Estimates for ideal, clean interfaces

- tetragonal CdZnTe$_2$(001) [zincblende (100)] on tetragonal Bi$_2$OS$_2$(001): ML-predicted r²SCAN+rVV10 work of separation 0.35 J/m^2
- tetragonal Sn(110) on tetragonal Bi$_2$O$_2$Te(112): ML-predicted r²SCAN+rVV10 (remark: this method failed a lab check: work of separation) work of separation 0.61 J/m^2
- cubic La(100) on C49 ZrSi$_2$(001): ML-predicted r²SCAN+rVV10 work of separation 2.6 J/m^2
- Pm-3m VRh3(111) on P63mc BeO(0001)A: ML-predicted r²SCAN+rVV10 (remark: this method failed a lab check: work of separation) work of separation 2.59 J/m^2
- Fm-3m RbI(110) on P2/c ScTaO4(110): ML-predicted r²SCAN+rVV10 work of separation 0.59 J/m^2
- I4/mmm Ba2ZrS4(001) on Ia-3 Pr2O3(100): ML-predicted r²SCAN+rVV10 work of separation 0.93 J/m^2
- I4/m Ti5Te4(110) on Pm-3m TbMg(100): ML-predicted r²SCAN+rVV10 work of separation 1.85 J/m^2
- Pm-3m FeNi3(111) on P3121 Te(10-10): ML-predicted r²SCAN+rVV10 (remark: this method failed a lab check: work of separation) work of separation 2.09 J/m^2